AgCaFe$_8$La$_7$Pd$_7$ (No. 12) by ML-r²SCAN -> interband ε2 (2 eV) 18.3
Ni2SnSiAs4 (I-4) by ML-r²SCAN -> interband ε2 (2 eV) 18.3
Ag$_2$LaZn$_4$ (No. 136) by ML-r²SCAN -> interband ε2 (2 eV) 23.0
Li$_3$Mg$_2$P (No. 166) by ML-r²SCAN -> interband ε2 (2 eV) 10.2
Pd$_3$Po$_2$Sr$_4$ (No. 12) by ML-r²SCAN -> interband ε2 (2 eV) 8.9
In$_2$La$_6$Se$_3$Te (No. 12) by ML-r2SCAN+rVV10 -> interband ε2 (2 eV) 8.1
Fe$_5$Rh$_{12}$Sc$_3$Sn$_{19}$ (No. 121) by ML-r²SCAN -> interband ε2 (2 eV) 21.4
Sr3Zn9CuAg4 (Cm) by ML-r²SCAN -> interband ε2 (2 eV) 13.5
NdSnY (No. 139) by ML-r²SCAN -> interband ε2 (2 eV) 16.6
CuLa$_4$Te$_8$ (No. 216) by ML-r2SCAN+rVV10 -> interband ε2 (2 eV) 3.45
In$_2$PdSb$_3$Zr$_3$ (No. 189) by ML-r²SCAN -> interband ε2 (2 eV) 19.9
BaPtSrW (No. 42) by ML-r²SCAN -> interband ε2 (2 eV) 11.2
Ba$_2$Sc$_3$ (No. 166) by ML-r²SCAN -> interband ε2 (2 eV) 14.7
As$_2$Ni$_3$Sb$_2$Tb$_2$Zr$_2$ (No. 164) by ML-r2SCAN+rVV10 -> interband ε2 (2 eV) 15.2
Ba$_7$Cl$_2$Po$_{15}$Ru$_4$ (No. 166) by ML-r²SCAN -> interband ε2 (2 eV) 9.0
As$_6$BiDy$_3$Pd$_{12}$ (No. 4) by ML-r²SCAN -> interband ε2 (2 eV) 16.1